Crystal & Theory & abs(P(EF)) [%] \\
\hline
Heusler LuCo2Sn & ML-r²SCAN & 0 \\